Within ML-r²SCAN, LiWIn26P26 [Cm] is found to have a largest shear d of 1.98 pC/N.